- Bi4O5F2 (P21): ML-r2SCAN meta-GGA E_coh per atom 3.88 eV atom⁻¹
- ScBi2O6 (P321, trigonal): ML-r2SCAN meta-GGA E_coh per atom 4.57 eV atom⁻¹
- Ga5Mo4Fe (R-3m): ML-r2SCAN meta-GGA E_coh per atom 4.19 eV atom⁻¹
- SrBa2Te9 (C2, monoclinic): ML-r2SCAN meta-GGA E_coh per atom 3.23 eV atom⁻¹